{"formula": "Y3Lu2Fe15", "sg": "Pm-3m", "xc": "ML-r2SCAN, quasi-harmonic to first order", "r²SCAN orientation-averaged coefficient of linear thermal expansion at 300 K [10⁻⁶/K]": 11.7}
{"formula": "Zn₂In₂TeP₄", "sg": "P2, no. 3", "xc": "ML-r²SCAN", "mean linear CTE at 300 K [10⁻⁶/K]": 7.6}
{"formula": "MgBe₂ZnS₄", "sg": "P1̄, no. 2", "xc": "ML-r²SCAN", "mean linear CTE at 300 K [10⁻⁶/K]": 6.9}
{"formula": "Sr3CaPt4Se3S9", "sg": "Aea2", "xc": "ML-r2SCAN+rVV10", "mean linear CTE at 300 K [10⁻⁶/K]": 9.8}